Si<sub>0.58</sub>Al<sub>0.3</sub>La<sub>0.12</sub>O<sub>0.84</sub>N<sub>0.633</sub> glass
functional: ML-r2SCAN
remark: a learned potential made the glass
static relative permittivity: 10.0

LiTaO<sub>3</sub>(041) surface in Cmmm, No. 65
functional: ML-r²SCAN+D4
VBM depth below vacuum: 7.10 eV